Compound & Functional & Remark & Predicted Tauc band gap [eV] \\
\hline
amorphous Si46B28P26 oxide & ML-r2SCAN with HSE06's shift & a learned potential made the glass; this method failed a lab check & 7.80 \\